an ML model of the study of a defect (r²SCAN, against HSE06's band edges) gives Cu on Rh's site in SrRhTeO6 (space group P312) (remark: further charges may be stable) a defect formation enthalpy at mid-gap E_F under the growth conditions most favourable to the defect of 1.14 eV. ML-r²SCAN with HSE06 band edges predicts that a Zr-on-Y substitution (ZrY) in Y3BiO3 (space group C2/m, No. 12) (growth conditions giving the lowest defect formation energy) (remark: further charges may be stable) has a ΔH_f (E_F = E_VBM + E_g/2) of 0.67 eV. an ML model of the study of a defect (r²SCAN+rVV10, against HSE06's band edges) predicts that the H interstitial (H_i) in InAs (space group F-43m, No. 216) (remark: further charges may be stable) has a defect formation enthalpy at mid-gap E_F under the growth conditions most favourable to the defect of 1.42 eV. an ML model of the study of a defect (r²SCAN+rVV10, against HSE06's band edges) gives a C-on-O substitution (CO) in Ta2O5 (space group P2_1/m, No. 11) (remark: further charges may be stable) a defect formation enthalpy at mid-gap E_F under the growth conditions most favourable to the defect of 2.31 eV. ML-r²SCAN with HSE06 band edges predicts that a F-on-O substitution (FO) in MgTiO3 (space group R3c, No. 161) (growth conditions giving the lowest defect formation energy) (remark: further charges may be stable) has a ΔH_f (E_F = E_VBM + E_g/2) of -0.99 eV. an ML model of the study of a defect (r²SCAN+rVV10, against HSE06's band edges) gives a Na-on-Zn substitution (NaZn) in ZnAlAsSe (space group R3m, No. 160) (remark: further charges may be stable) a defect formation enthalpy at mid-gap E_F under the growth conditions most favourable to the defect of 1.09 eV. an ML model of the study of a defect (r²SCAN+rVV10, against HSE06's band edges) predicts that C on N's site in HfNBr (space group Pmmn) (remark: further charges may be stable) has a defect formation enthalpy at mid-gap E_F under the growth conditions most favourable to the defect of 1.50 eV. ML-r²SCAN with HSE06 band edges predicts that the H interstitial (H_i) in COS (space group P2_13, No. 198) (growth conditions giving the lowest defect formation energy) (remark: further charges may be stable) has a ΔH_f (E_F = E_VBM + E_g/2) of 1.95 eV. ML-r²SCAN+rVV10 with HSE06 band edges predicts that Re on Mo's site in WMoS4 (space group P-3m1) (in the growth that favours it most) (remark: further charges may be stable) has a ΔH_f (E_F = E_VBM + E_g/2) of 0.77 eV. ML-r²SCAN with HSE06 band edges gives a Li-on-Zn substitution (LiZn) in Cu2ZnSiTe2S2 (space group C2, No. 5) (growth conditions giving the lowest defect formation energy) (remark: further charges may be stable) a ΔH_f (E_F = E_VBM + E_g/2) of -0.20 eV. ML-r²SCAN with HSE06 band edges predicts that a Li-on-C substitution (LiC) in C20H17NO2 (space group P1, No. 1) (growth conditions giving the lowest defect formation energy) (remark: further charges may be stable) has a ΔH_f (E_F = E_VBM + E_g/2) of 2.34 eV. ML-r²SCAN with HSE06 band edges gives a Se-on-Te antisite (SeTe) in Mn2TeSe (space group P-6m2, No. 187) (growth conditions giving the lowest defect formation energy) (remark: further charges may be stable) a ΔH_f (E_F = E_VBM + E_g/2) of 0.06 eV.